compound  space group  method  high-frequency dielectric constant
orthorhombic GdO(SbO3)  Pcca  ML-HSE06  3.9